Machine-learning estimates (not first-principles results).

[ML-r2SCAN+rVV10 with HSE06 band edges] interface between V(110) and LiF(110) (rock salt type): n-type Schottky barrier = 4.83 eV
[ML-r2SCAN+rVV10 with HSE06 band edges] interface between Ir(111) and Sr-ended SrHfO₃(101) (orthorhombic perovskite type): n-type Schottky barrier = 3.07 eV
[ML-r2SCAN+rVV10 with HSE06 band edges] interface between Cu₃Au(111) and Y₂Si₂O₇(110) (thortveitite type): n-type Schottky barrier = 2.74 eV
[ML-r2SCAN+rVV10 with HSE06 band edges] Zn(0001) on CaTiO3(001) (orthorhombic perovskite structure): n-type Schottky barrier = 0.25 eV